ML estimates for known or invented materials (not first-principles results).

When the (100) surface of Cu2BeSnTe4 in I-4 is calculated with an ML model of the study of adsorption in HSE06+D4 (starting from r²SCAN+rVV10's structures), the sulfur adsorption energy E_ads at the HSE06-D4 level is -1.0 eV.

When the (130) surface of Ti4SbN2 in Cmcm is calculated with an ML model of the study of adsorption in HSE06 (starting from r²SCAN's structures), the adsorption energy E_ads of H at the HSE06 level is -1.2 eV.

When the (101) surface plane of CoIn in #123 is calculated with ML-RPBE, the E_ads(H) from RPBE is -0.3 eV.

When the (100) surface plane of Re3Os5 in #65 is calculated with an ML model of the study of adsorption in HSE06+D4 (starting from r²SCAN's structures), the E_ads of CO (HSE06+D4) is -2.6 eV.

We ran ML-RPBE on the (110) surface plane of ordered CoSi0.4Ge0.6Bi in #216 and found that its E_ads(N) from RPBE is 0.2 eV.

When the (012) surface plane of Fe3MnB4 in #6 is calculated with ML-DFT-r2SCAN, the r2SCAN-calculated adsorption energy E_ads for CH3 is 0.3 eV.

When the (111) surface plane of Sr4Mn3Ga2SiNi12 in #14 is calculated with ML-DFT-r2SCAN, the r2SCAN-calculated adsorption energy E_ads for CH3 is 0.0 eV.

When the (001) surface of Ti2MoPd in P4/mmm is calculated with ML-RPBE, the E_ads(C) from RPBE is 0.3 eV.

We ran ML-RPBE on the (210) surface plane of Hf3TaN in #221 and found that its E_ads(O) from RPBE is -3.1 eV.

When the (120) surface plane of Er3Y2 in #55 is calculated with ML-RPBE, the E_ads(S) from RPBE is -3.8 eV.

When the (10-10) surface of Zr3V2Si3 in P63/mcm is calculated with ML-RPBE, the E_ads(N) from RPBE is -2.1 eV.

When the (100) surface plane of W2C in #227 is calculated with an ML model of the study of adsorption in HSE06 (starting from r²SCAN's structures), the ΔE_ads(OH) at the HSE06 level is -1.1 eV.

When the (102) surface plane of CoNiZn2 in #123 is calculated with ML-DFT-r2SCAN, the r2SCAN-calculated adsorption energy E_ads for CO is -2.1 eV.

We ran ML-DFT-r2SCAN on the (0001) surface plane of Co2Mo5 in #194 and found that its DFT-r2SCAN adsorption energy of atomic nitrogen is -1.7 eV.

When the (010) surface plane of NiGa in #29 is calculated with ML-RPBE, the E_ads(H) from RPBE is -0.2 eV.

When the (001) surface plane of Ca4Mg9In24 in #2 is calculated with an ML model of the study of adsorption in HSE06 (starting from r²SCAN's structures), the ΔE_ads(CO) at the HSE06 level is -0.4 eV.

We ran ML-RPBE on the (110) surface of Y3NiTe in C2/m and found that its E_ads(Cl) from RPBE is -2.7 eV.

We ran ML-DFT-r2SCAN on the (101) surface plane of Fe4Al3Ge in #139 and found that its r2SCAN-calculated adsorption energy E_ads for CO is -2.0 eV.

When the (111) surface of Nb2Co2Au in P4/mbm is calculated with ML-RPBE, the E_ads(S) from RPBE is -2.6 eV.

We ran ML-DFT-r2SCAN on the (10-1) surface plane of Na2Ti4O9 in #11 and found that its DFT-r2SCAN adsorption energy of atomic sulfur is 0.6 eV.

We ran ML-RPBE on the (10-14) surface plane of HfScN2 in #166 and found that its E_ads(N) from RPBE is 1.1 eV.

We ran an ML model of the study of adsorption in HSE06 (starting from r²SCAN+rVV10's structures) on the (110) surface plane of ScPt5Ni in #123 and found that its adsorption energy E_ads of S at the HSE06 level is -2.2 eV.

When the (001) surface plane of ZrNbAl in #129 is calculated with ML-RPBE, the E_ads(O) from RPBE is -2.2 eV.

We ran ML-RPBE on the (001) surface of Sc3Mn18Sn19 in Cm and found that its E_ads(H) from RPBE is -0.1 eV.

We ran ML-RPBE on the (010) surface plane of YFe4Si in #65 and found that its E_ads(S) from RPBE is -2.8 eV.

When the (010) surface of Be5V3Cd5Sn2O20 in P1 is calculated with ML-DFT-r2SCAN, the r2SCAN-calculated adsorption energy E_ads for H2O is -1.1 eV.

When the (111) surface plane of Mg2CuZn in #225 is calculated with ML-BEEF-vdW, on RPBE's structures, the O adsorption energy (BEEF-vdW) is -1.3 eV.

We ran an ML model of the study of adsorption in HSE06+D4 (starting from r²SCAN's structures) on the (110) surface plane of MgIn2TiN4 in #33 and found that its fluorine adsorption energy E_ads at the HSE06-D4 level is -0.3 eV.

We ran an ML model of the study of adsorption in HSE06+D4 (starting from r²SCAN+rVV10's structures) on the (116) surface plane of LaAgInGa2 in #119 and found that its E_ads of CO (HSE06+D4) is -0.8 eV.

When the (010) surface plane of LaPdSb2 in #63 is calculated with an ML model of the study of adsorption in HSE06+D4 (starting from r²SCAN's structures), the hydrogen adsorption energy E_ads at the HSE06-D4 level is -0.1 eV.

When the (001) surface of Ru4Cu3 in I4/mmm is calculated with ML-RPBE, the RPBE adsorption energy of CH3 is 0.9 eV.

We ran an ML model of the study of adsorption in HSE06 (starting from r²SCAN's structures) on the (001) surface plane of ordered Mg4.5Cd0.5BeSe6 in #5 and found that its ΔE_ads(CH3) at the HSE06 level is 1.5 eV.